# Approximate values from a learned model for possibly hypothetical materials

FeMn4BaGe2Sb [P4/mmm] by ML-DFT (r2SCAN) => bulk modulus 56 GPa
LaY3Zr2Ta2N10 [P1] by ML-DFT (r2SCAN) => bulk modulus 181 GPa
Mg2MnGe3O9 [R3c] by ML-DFT (r2SCAN) => bulk modulus 179 GPa
Co3HfP2 [C2/m] by ML-DFT (r2SCAN) => bulk modulus 230 GPa
Y4Ni4Pt [C2/m] by ML-DFT (r2SCAN) => bulk modulus 96 GPa
CaSi2As [Pnma] by ML-DFT (PBEsol) => bulk modulus 60 GPa
C3H10Cd2N2Se2 [Cmc21] by ML-r²SCAN+rVV10 => bulk modulus 18.8 GPa
Co4FeTiSi2 [P4/mmm] by ML-r²SCAN+D4 => bulk modulus 227 GPa